Estimated by a model fitted to DFT

When FeCo(110) on top of InGaO₃(0001) is calculated with estimated r2SCAN+rVV10 (remark: this method failed a lab check: work of separation), the work of interfacial separation is 2.19 J m-2. When P63/mcm Hf5Si3(10-10) on Pnnm OsAs2(010) is calculated with estimated r2SCAN+rVV10 (remark: this method failed a lab check: work of separation), the work of interfacial separation is 3.28 J m-2. We ran estimated r2SCAN+rVV10 on ZrW₂(111) on top of Co₂FeAl(111) and found that its work of interfacial separation is 4.77 J m-2. When InGaN₂(100) [wurtzite (11-20)] on top of ZnIn₂Se₄(001) is calculated with estimated r2SCAN+rVV10, the work of interfacial separation is 1.48 J m-2. When Be(101̄1) on top of LaMg(100) is calculated with estimated r2SCAN+rVV10, the work of interfacial separation is 2.55 J m-2. When the Ir(001)–Sr₂TiO₄(001) (K2NiF4 structure) interface is calculated with estimated r2SCAN+rVV10 (remark: this method failed a lab check: a work of adhesion's change between two substrates), the work of separation (WoS) is 1.34 J m-2. When Pm-3m ThRh3(100) on Pm-3m VRh3(100) is calculated with estimated r2SCAN+rVV10, the work of interfacial separation is 5.58 J m-2. We ran estimated r2SCAN+rVV10 on Cu(110) on top of cubic CdSe(110) (remark: this method failed a lab check: work of separation) and found that its work of interfacial separation is 1.5 J m-2. We ran estimated r2SCAN+rVV10 on CaTi₂O₄(001) on top of Sc₂C(0001) and found that its work of interfacial separation is 2.25 J m-2. When LaCu₂(0001) on top of MoSe₂(0001) is calculated with estimated r2SCAN+rVV10 (remark: this method failed a lab check: work of separation), the work of interfacial separation is 1.09 J m-2. When CsICl₂(011̄2) on top of ilmenite-type CaSnO₃(011̄2) is calculated with estimated r2SCAN+rVV10, the work of interfacial separation is 0.41 J m-2. When Ni₂Si(001) on top of Ba₂ZrS₄(001) is calculated with estimated r2SCAN+rVV10 (remark: this method failed a lab check: work of separation), the work of interfacial separation is 1.44 J m-2. We ran estimated r2SCAN+rVV10 on P42/mnm GeO2(101) on Fm-3m Na2S(111) and found that its work of interfacial separation is 0.46 J m-2. We ran estimated r2SCAN+rVV10 on AlAs(111)A on top of KNdS₂(0001) and found that its work of interfacial separation is 0.44 J m-2. We ran estimated r2SCAN+rVV10 on PdCoO₂(011̄5) on top of MnAs(101̄0) and found that its work of interfacial separation is 1.87 J m-2. When Mo(110) on top of Ca(100) is calculated with estimated r2SCAN+rVV10, the work of interfacial separation is 2.25 J m-2. We ran estimated r2SCAN+rVV10 on P63/mmc PtSb(10-11) on Cmcm TaB(001) and found that its work of interfacial separation is 3.7 J m-2. When IrO₂(100) on top of CrO₂(101) is calculated with estimated r2SCAN+rVV10, the work of interfacial separation is 3.58 J m-2. We ran estimated r2SCAN+rVV10 on Fm-3m Au(111) on Fm-3m K2S(110) (remark: this method failed a lab check: work of separation) and found that its work of interfacial separation is 0.78 J m-2. When Im-3m Ta(100) on I4/mmm Ba3In2O6(001) is calculated with estimated r2SCAN+rVV10 (remark: this method failed a lab check: work of separation), the work of interfacial separation is 2.32 J m-2. We ran estimated r2SCAN+rVV10 on Im-3m Fe(110) on I4/mmm In(001) and found that its work of interfacial separation is 2.51 J m-2. We ran estimated r2SCAN+rVV10 on Dy(101̄0) on top of Ti₄O₅(100) and found that its work of interfacial separation is 2.77 J m-2. When PdSb₂(111) on top of MgB₂(101̄1) is calculated with estimated r2SCAN+rVV10, the work of interfacial separation is 2.16 J m-2. When ferroelectric orthorhombic HfO₂(210) on top of Ga₄GeO₈(001) is calculated with estimated r2SCAN+rVV10, the work of interfacial separation is 1.54 J m-2. We ran estimated r2SCAN+rVV10 on HfTe₂(0001) on top of V₂AlC(0001) and found that its work of interfacial separation is 1.72 J m-2. We ran estimated r2SCAN+rVV10 on Ir(110) on top of BaCO₃(001) (remark: this method failed a lab check: work of separation) and found that its work of interfacial separation is 0.58 J m-2. We ran estimated r2SCAN+rVV10 on Cmc21 MoP2(111) on P-6m2 TaN(10-11) and found that its work of interfacial separation is 3.98 J m-2. We ran estimated r2SCAN+rVV10 on Ta₂B(001) on top of NaTmS₂(101̄4) (remark: this method failed a lab check: work of separation) and found that its work of interfacial separation is 2.04 J m-2. We ran estimated r2SCAN+rVV10 on V₅Si₃(101) on top of Ti₃SiC₂(0001) and found that its work of interfacial separation is 4.3 J m-2. We ran estimated r2SCAN+rVV10 on Ca(111) on top of NaHoS₂(101̄4) (remark: this method failed a lab check: work of separation) and found that its work of interfacial separation is 1.15 J m-2. We ran estimated r2SCAN+rVV10 on Ba₃SnO(110) on top of Si(110) (remark: this method failed a lab check: work of separation) and found that its work of interfacial separation is 1.61 J m-2. When RuAl(100) on top of YSF(101̄0) is calculated with estimated r2SCAN+rVV10 (remark: this method failed a lab check: work of separation), the work of interfacial separation is 1.64 J m-2.